Surrogate-model predictions

At the ML-HSE06 level, Ge on Ga's site next to Mn on Ga's site in wurtzite GaN in P63mc shows a binding energy (positive if they attract) (Ge_Ga(+1) + Mn_Ga(-1) → Ge_Ga–Mn_Ga(0)) of 0.52 eV.
At the estimated HSE06 level, the Cu_i-N_i pair in monoclinic HfO2 in P21/c shows a binding energy (positive if they attract) (Cu_i(+1) + N_i(-3) → Cu_i–N_i(-2)) of 1.44 eV.
At the ML-HSE06 level, a nearest-neighbor pair of a Cu interstitial and La on the Al site in sapphire (Al2O3) shows a binding energy with the Fermi level at mid-gap of 0.31 eV.
According to ML-predicted HSE06, interstitial Ti atoms [0] in ZrO2 in P42/nmc (tetragonal) has a migration energy of 1.83 eV.
According to ML-estimated HSE06, substitutional Sn on the Si sublattice paired with an extra, interstitial Fe atom in α-quartz SiO2 has a binding energy evaluated at mid-gap of 0.5 eV.
At the ML-predicted HSE06 level, the Ga_O-V_O pair in wurtzite BeO in P63mc shows a binding energy (positive if they attract) (Ga_O(+5) + v_O(+2) → Ga_O–v_O(+7)) of -3.13 eV.
At the ML-estimated HSE06 level, the Ti_Al-F_i pair in rhombohedral LaAlO3 in R-3c shows a binding energy (positive if they attract) (Fermi level at the conduction band's bottom) of 0.35 eV.
At the ML-estimated HSE06 level, a complex of As replacing a La atom and a Zr_La substitution in hexagonal La2O3 (remark: shallow levels aren't counted) shows a CBM-referenced depth of ε(-1/-3) of 0.98 eV.
At the ML-estimated HSE06 level, substitutional Cl on the S site in the first coordination shell of a single Cr interstitial in bulk 2H-MoS2 shows a E_B (neutral) of 0.53 eV.
At the ML-predicted HSE06 level, the V_B defect paired with F at a site normally held by N at nearest-neighbour distance in bulk hexagonal BN shows a pair binding energy at total charge -1 of 5.66 eV.
At the surrogate HSE06 level, Ge at a C site next to a vacancy on the C site in 4H-SiC in P63mc shows a pair binding energy at total charge -1 of 1.33 eV.
According to surrogate HSE06, the B_Ge-Se_Si complex in zinc-blende SiGe (an ordered alloy) has a binding energy (positive if they attract) (B_Ge(-1) + Se_Si(0) → B_Ge–Se_Si(-1)) of 0.21 eV.
According to ML-predicted HSE06, a complex of the Ca-on-Cu substitution and the O vacancy at nearest-neighbour separation in cuprite Cu2O has a Fermi-level-dependent binding energy at the valence band's top of 0.07 eV.
At the ML-estimated HSE06 level, W in interstitial configuration carrying total charge +1 in Y2O3 in Ia-3 (bixbyite) shows a migration barrier of 1.81 eV.
According to ML-estimated HSE06, the Fe_Si-P_N pair in orthorhombic Si2N2O has a binding energy (positive if they attract) (Fe_Si(0) + P_N(0) → Fe_Si–P_N(0)) of 1.66 eV.
At the ML-predicted HSE06 level, Si at a site normally held by C in the first coordination shell of N substituting for C in diamond shows a pair binding energy (N_C(-1) + Si_C(0) → N_C–Si_C(-1)) of 1.3 eV.